Estimates for ideal, clean interfaces

{"compound": "I4/mmm HfH2(101)/R-3 La4Ti3O12(10-14) junction", "method": "ML-estimated r²SCAN+rVV10", "remark": "this method failed a lab check: work of separation", "work of separation [J/m²]": 1.38}
{"compound": "Pm-3m FeRh(110)/Fd-3m HfW2(110) junction", "method": "ML-estimated r²SCAN+rVV10", "work of separation [J/m²]": 4.8}
{"compound": "Fm-3m PaN(100)/P-31c Ti3O(10-10) junction", "method": "ML-estimated r²SCAN+rVV10", "work of separation [J/m²]": 3.77}
{"compound": "R-3m SrSn2As2(0001)/R-3m KTbS2(0001) junction", "method": "ML-estimated r²SCAN+rVV10", "remark": "this method failed a lab check: work of separation", "work of separation [J/m²]": 0.29}
{"compound": "P6_3/mmc K3Bi(0001)/P6_3mc CdBr2(0001) junction", "method": "ML-estimated r²SCAN+rVV10", "work of separation [J/m²]": 0.29}
{"compound": "Fm-3m YB12(110)/Pm-3m RuAl(110) junction", "method": "ML-estimated r²SCAN+rVV10", "work of separation [J/m²]": 4.65}
{"compound": "Pa-3 PdSb2(111)/Pm-3m ErMg(111) junction", "method": "ML-estimated r²SCAN+rVV10", "work of separation [J/m²]": 3.18}
{"compound": "Pm-3m SrMg(110) on I-42d AgAlS2(101)", "method": "ML-estimated r²SCAN+rVV10", "remark": "this method failed a lab check: work of separation", "work of separation [J/m²]": 1.46}
{"compound": "P2_13 CoSi(100)/P3_121 Te(10-10) junction", "method": "ML-estimated r²SCAN+rVV10", "remark": "this method failed a lab check: work of separation", "work of separation [J/m²]": 1.32}
{"compound": "Cmcm Nb2B3(010)/P6_3/mcm Zr5Ge3(10-10) junction", "method": "ML-estimated r²SCAN+rVV10", "work of separation [J/m²]": 3.98}
{"compound": "F-43m SiC(100) on I213 Hg3S2Cl2(100)", "method": "ML-estimated r²SCAN+rVV10", "work of separation [J/m²]": 2.55}
{"compound": "P-31c Ti6O(0001)/P6/mmm SrAg5(0001) junction", "method": "ML-estimated r²SCAN+rVV10", "work of separation [J/m²]": 3.06}
{"compound": "V(110) on BeO(11−20) (wurtzite structure)", "method": "ML-estimated r²SCAN+rVV10", "remark": "this method failed a lab check: a work of adhesion's change between two substrates", "work of separation [J/m²]": 1.52}
{"compound": "YAlO3(001) covered by Ti(0001)", "method": "ML-estimated r²SCAN+rVV10", "remark": "this method failed a lab check: a work of adhesion's change between two substrates", "work of separation [J/m²]": 2.55}
{"compound": "P63/mcm Zr5Al3C(10-10) on Ibam SiS2(010)", "method": "ML-estimated r²SCAN+rVV10", "remark": "this method failed a lab check: work of separation", "work of separation [J/m²]": 1.61}
{"compound": "Fm-3m ZrN(100)/I4/m Nb21S8(100) junction", "method": "ML-estimated r²SCAN+rVV10", "work of separation [J/m²]": 2.98}